These calculated values have been blurred a little, so none is exact.

With the approximate HSE06 functional, the binding energy (positive if they attract) (between neutral defects) for the Si_Ga-Zr_Ga complex in monoclinic Ga₂O₃ works out to -0.6 eV.
The unrelaxed work of separation obtained with approximate r2SCAN for a largely disordered Tl/amorphous HfO₂ gate stack, with 4.5 interfacial O atoms per nm² (remark: a learned potential made the glass) is about 2.45 J/m².
This section concerns Te substituting for Ge or Si at the Si₀.₇₅Ge₀.₂₅/Si(110) heterointerface (1.19×10¹⁴ atoms/cm²) (remark: the alloy is an ordered stand-in), whose segregation energy (from the interior of Si) in approximate r2SCAN is about 0.0 eV.
For Os(0001) on YOF(0001), the approximate r²SCAN+rVV10 with HSE06 band edges electron barrier is 2.9 eV.
The approximate HSE06 prediction for the metastable transition level below conduction band (-6/-7) of the Ta_Hf-Oᵢ complex in ordered Hf₀.₅Zr₀.₅O₂ (Pc, alloy in an ordered configuration) (remark: the host may rearrange around Ta_Hf–O_i(-7); Ta_Hf–O_i(-7) may not be converged; some electrons of Ta_Hf–O_i(-7) may be the host's own) is 0.0 eV.
Method: approximate HSE06 with spin–orbit coupling; property: electron barrier from the first layer into the second; structure: an AlGaSb (Al content 25%)/InAsSb (Sb content 12.5%) heterostructure, coherently strained to (001)-oriented GaSb; value: about -1.02 eV.
Going by approximate r²SCAN+rVV10, the work of separation for P2₁/m Y₂S₃(101̄) covered by P4/mmm MnPt(110) (remark: this method failed a lab check: work of separation) should be about 1.58 J/m².
In the approximate r²SCAN+rVV10 with HSE06 band edges description of 1L-SnSe₂/1L-MgAl₂S₄, the electron barrier from the lower sheet into the upper is about -1.9 eV.
For reference, the approximate r²SCAN+rVV10 with HSE06 band edges electron barrier from the lower sheet into the upper for PbI2 on HfNI is about 0.06 eV.
This section concerns the C_O-C_O complex in sapphire (Al₂O₃) (remark: C_O–C_O(+4) may not be converged; the host may rearrange around C_O–C_O(+4); a level of C_O–C_O may be missing), whose metastable transition level above valence band (+4/+3) in approximate HSE06 is about 2.24 eV.
Our approximate r2SCAN estimate of the vacancy formation energy for migration of the Ni_Rh–V_Rh pair in fcc Rh (Fm3̄m) is 1.88 eV.
In this work, the binding energy (positive if they attract) (S_O(0) + Ti_Ga(0) → S_O–Ti_Ga(0)) for the S_O-Ti_Ga complex in beta-Ga₂O₃ at the approximate r2SCAN level is 0.0 eV.
With exchange and correlation described by approximate HSE06, the conduction band offset (Si0.5Ge0.5 less Si) for the Si₀.₅Ge₀.₅/Si(001) interface (remark: the alloy is an ordered stand-in) is about -0.01 eV.
